# ML estimates for real and hypothetical materials

Calculations on Pnma Co2Si(100) on P42/mnm CoGa3(111) with ML-r2SCAN+rVV10 yield a contact potential of -0.4 eV. Calculations on sodium(110)/ScPt3(100) with ML-r2SCAN+rVV10 yield a contact potential of -2.3 eV. With ML-r2SCAN+rVV10, we obtain for titanium disilicide (010) (Cmcm)/nickel(111) a contact potential of -0.3 eV. Calculations on aluminum(110)/manganese antimonide (10-11), fit 3 with ML-r2SCAN+rVV10 yield a contact potential of 0.7 eV. Calculations on bismuth(0001)/titanium disilicide (111) (Fddd), fit 2 with ML-r2SCAN+rVV10 yield a contact potential of -0.5 eV. With ML-r2SCAN+rVV10, we obtain for PtCoO2(0001)/NbAu2(11-20) a contact potential of 0.1 eV. Calculations on SrNbO3(010)/cubic tantalum nitride (100) with ML-r2SCAN+rVV10 yield a contact potential of -1.0 eV. Calculations on P63/mmc MnSb(10-10) on P213 PdGa(100), fit 2 with ML-r2SCAN+rVV10 yield a contact potential of 0.1 eV. With ML-r2SCAN+rVV10, we obtain for vanadium nitride (100)/gold(110), fit 2 a contact potential of -1.3 eV. Calculations on hafnium ditelluride (0001)/Sc3InN(110) with ML-r2SCAN+rVV10 yield a contact potential of 2.0 eV. With ML-r2SCAN+rVV10, we obtain for Ba3SnO(100)/calcium(100) a contact potential of 0.2 eV. With ML-r2SCAN+rVV10, we obtain for magnesium(0001)/titanium trialuminide (101) a contact potential of -0.6 eV. Calculations on PdCoO2(01-15)/copper diselenide (101) with ML-r2SCAN+rVV10 yield a contact potential of -0.6 eV. Calculations on P42/mnm IrO2(100) on Pm-3m ScPd3(111) with ML-r2SCAN+rVV10 yield a contact potential of 1.9 eV. With ML-r2SCAN+rVV10, we obtain for Y5Si3(0001)/TmTl(111) a contact potential of -0.6 eV. With ML-r2SCAN+rVV10, we obtain for I4/mcm W2B(211) on Fm-3m ZrC(100) a contact potential of 0.8 eV. With ML-r2SCAN+rVV10, we obtain for NiMnSb(111)/Ti2AlN(0001) a contact potential of -1.0 eV. With ML-r2SCAN+rVV10, we obtain for hafnium carbide (100)/fcc cobalt(100) a contact potential of -0.3 eV. With ML-r2SCAN+rVV10, we obtain for copper(111)/Pt3Ge(101) a contact potential of -0.4 eV. With ML-r2SCAN+rVV10, we obtain for TiIr3(110)/nickel(111) a contact potential of -0.2 eV. With ML-r2SCAN+rVV10, we obtain for platinum manganese (001)/aluminum(111) a contact potential of 0.7 eV. With ML-r2SCAN+rVV10, we obtain for titanium disilicide (010) (Cmcm)/FeNi(001) a contact potential of 0.2 eV. With ML-r2SCAN+rVV10, we obtain for Im-3m Fe(110) on P6/mmm YB2(10-11) a contact potential of 1.7 eV. With ML-r2SCAN+rVV10, we obtain for Ti3Se4(10-10)/yttrium monoselenide (100) a contact potential of 1.3 eV.